Properties predicted by machine learning for real and hypothetical materials (not calculations).

We ran ML-DFT-HSE06 on hexagonal BiK₄Na₂Sb (space group P6̄m2, No. 187) and found that its predicted E_gap is 0.61 eV. When HfMgBe13Tl2Te17 (space group P21/m) is calculated with ML-HSE06 with spin-orbit coupling, the predicted E_gap is 0.96 eV. We ran ML-DFT-HSE06 on InTi3S2 (space group P63/mmc) and found that its predicted E_gap is 0.00 eV. When CBr (space group Cmcm) is calculated with ML-DFT-HSE06, the predicted E_gap is 3.17 eV. We ran ML-DFT-HSE06 on orthorhombic CdCu₂SiTe₄ (space group Pmn2₁, No. 31) and found that its predicted E_gap is 1.39 eV. We ran ML-DFT-HSE06 on tetragonal As₃₂Cd₇Ge₈In₁₆Zr (space group I4̄2m, No. 121) and found that its predicted E_gap is 0.11 eV. We ran ML-DFT-HSE06 on orthorhombic GeC (germanium carbide) (space group Pna2₁, No. 33) and found that its predicted E_gap is 2.79 eV. We ran ML-PBE0 on LaCu3O6 (space group C2) and found that its predicted E_gap is 2.72 eV. When orthorhombic BaGa₂Pt (space group Cmcm, No. 63) is calculated with ML-DFT-HSE06, the predicted E_gap is 0.00 eV. We ran ML-DFT-HSE06 on In4SnGeS8 (space group R3m) and found that its predicted E_gap is 0.00 eV. When C12H12CuN2O6 (space group Cc) is calculated with ML-DFT-HSE06, the predicted E_gap is 3.84 eV. We ran ML-DD-RSH-CAM with spin-orbit coupling on tetragonal Al₂O₁₁Se₄ (space group I4̄m2, No. 119) and found that its predicted E_gap is 6.92 eV. When hexagonal O₁₆Sn₇V (space group P6₃mc, No. 186) is calculated with ML-DFT-HSE06, the predicted E_gap is 2.63 eV. When monoclinic ordered AgAlSe₀.₅S₁.₅ (space group C2, No. 5) is calculated with ML-HSE06 with spin-orbit coupling, the predicted E_gap is 2.89 eV. We ran ML-HSE06+D3 on Rb2HfSe3 (space group P-1) and found that its predicted E_gap is 2.70 eV. When CuCoIO6 (space group P-31c) is calculated with ML-DFT-HSE06, the predicted E_gap is 1.99 eV.